Machine-learning estimates, not calculations

Within ML-predicted r²SCAN+rVV10, Fm-3m Rh(110) on P4/nmm ZrSiS(001) is found to have a W_sep of 2.19 J/m^2.
YGe₃(001) (Cmcm) on an Al₂O₃(100) (C2/m) substrate was studied in ML-predicted r²SCAN+rVV10 (remark: this method failed a lab check: work of separation), where its W_sep equals 0.5 J/m^2.
TiCoSb(110) (F4̄3m) on an Ag₂SO₄(011) (Fddd) substrate was studied in ML-predicted r²SCAN+rVV10, where its W_sep equals 1.88 J/m^2.
Cccm SrGa2Te4(010) on I-42d AgInSe2(101) was studied in ML-predicted r²SCAN+rVV10, where its W_sep equals 0.4 J/m^2.
Within ML-predicted r²SCAN+rVV10, Os(0001) (P6₃/mmc) on a Ba₂ZnAs₂(010) (Ibam) substrate (remark: this method failed a lab check: work of separation) is found to have a W_sep of 1.46 J/m^2.
Within ML-predicted r²SCAN+rVV10, Nb₃Au(100) (Pm3̄n) on a MgGeP₂(001) (I4̄2d) substrate (remark: this method failed a lab check: work of separation) is found to have a W_sep of 3.39 J/m^2.
Hf₂Te(001) (C2/m) on a TbZn(110) (Pm3̄m) substrate was studied in ML-predicted r²SCAN+rVV10, where its W_sep equals 1.72 J/m^2.
Within ML-predicted r²SCAN+rVV10, NbO(100) (Pm3̄m) on a Ga₂O₃(100) (C2/m) substrate (remark: this method failed a lab check: work of separation) is found to have a W_sep of 2.77 J/m^2.